La<sub>2</sub>CuAl<sub>7</sub> (P-4m2, No. 115) | ML-r²SCAN | plasma frequency: 2.75 eV
BaTa<sub>3</sub>O<sub>8</sub> (Cmmm, No. 65) | ML-r²SCAN | estimated E<sub>g</sub>: 0.00 eV
Ba2PdZn2P3 (P63/mmc), neutral Zn vacancy, Zn-rich | ML-r²SCAN | formation enthalpy: 1.51 eV
(0001)-oriented InGeSe<sub>3</sub> surface (R-3, No. 148) | ML-r²SCAN | valence band maximum below the vacuum level: 6.15 eV
HfSn3O8 (Immm), O migration by the vacancy mechanism, charge: -2, path: the easiest | ML-r²SCAN on a learned potential's paths | migration barrier: 1.31 eV
GaAs<sub>1−x</sub>P<sub>x</sub> (x = 0.1875)/GaP<sub>1−x</sub>Sb<sub>x</sub> (x = 0.375) heterojunction, (110) orientation, at the in-plane lattice constant of Ge | ML-HSE06 + SOC (remark: this method failed a lab check) | CBO (second layer − the first layer): 0.21 eV
Sb(0001) on a rhombohedral perovskite-structured LaAlO<sub>3</sub>(10−10) substrate | ML-r²SCAN+rVV10 (remark: this method failed a lab check) | interfacial work of separation: 0.34 J/m^2
(0 1 0)-oriented Mg<sub>2</sub>Ag<sub>8</sub>Zn surface (Imm2, No. 44) | ML-r²SCAN | specific surface energy: 0.95 J/m^2
Li<sub>2</sub>TaNbO<sub>6</sub> (R3, No. 146), Zr<sub>Nb</sub> | an ML model of the study of a defect (r²SCAN, against HSE06's band edges, with one trapped carrier's self-interaction removed) (remark: further charges may be stable) | defect formation enthalpy at mid-gap E<sub>F</sub> under the growth conditions most favourable to the defect: -0.02 eV
CsNbGa2O6 (Pna21) | ML-r²SCAN | electronic dielectric permittivity ε<sub>el</sub> (r2SCAN meta-GGA): 3.29
Cmcm TaB(010) on I-42d ZnSiAs2(101) | ML-r²SCAN+rVV10 with HSE06 band edges (remark: this method failed a lab check) | φ<sub>Bn</sub>: 1.11 eV
BiScO3/Y0.5Bi0.5ScO3 on KTaO3(001) | an ML model of a dielectric-dependent hybrid + SOC (remark: this method failed a lab check) | CBO (second layer − the first layer): 0.74 eV
(1 1 0)-oriented CoSnF<sub>7</sub> surface (Imma, No. 74), from the bulk band edges | ML-HSE06 | valence band maximum below the vacuum level: 11.50 eV
interface between HfRh and ZrO<sub>2</sub> | ML-r²SCAN (remark: a learned potential made the glass) | rigid work of separation: 3.61 J/m^2
Rb<sub>4</sub>SI<sub>2</sub> (I4/mmm, No. 139) | ML-DD-r²SCANH with spin-orbit coupling | estimated E<sub>g</sub>: 3.93 eV
Cs<sub>2</sub>Cd<sub>3</sub>Te<sub>4</sub> (P2/c, No. 13), V<sub>Te</sub><sup>0</sup>, in the tellurium-rich limit | ML-r²SCAN+rVV10 | formation enthalpy: 2.25 eV
rhombohedral NaYS<sub>2</sub>(10-11)/InSe(0001) (P6<sub>3</sub>/mmc) heterojunction | ML-r²SCAN+rVV10 with HSE06 band edges | VBO (film − the substrate): -0.24 eV
diarsenic trisulfide (C2/m, No. 12), interstitial S diffusion, path: the easiest | ML-r²SCAN+rVV10 on a learned potential's paths | migration barrier: 0.51 eV
V12GaSi3 (Pmmm) | ML-r²SCAN | formation energy per atom: -0.42 eV per atom
melt-quenched amorphous Te–Bi–Ti–O (20.9 at.% Te, 8.7 at.% Bi, 5.2 at.% Ti and 65.2 at.% O) | ML-r²SCAN (remark: a learned potential made the glass) | static relative permittivity: 24.7
Te in the Mo matrix (T = 800 K) | ML-r²SCAN | intergranular segregation free energy: -1.32 eV
Co<sub>2</sub>NbRh (Fm-3m, No. 225) | ML-r²SCAN | shear modulus: 91 GPa
melt-quenched amorphous Al–Si–La–O (17.7 at.% Al, 12 at.% Si, 7.9 at.% La and 62.4 at.% O) | ML-r²SCAN (remark: a learned potential made the glass) | formation energy per atom: -3.21 eV per atom
CrFe<sub>2</sub>Te<sub>3</sub>S<sub>2</sub> (I-42d, No. 122) | ML-r²SCAN+U | bulk modulus B: 20.1 GPa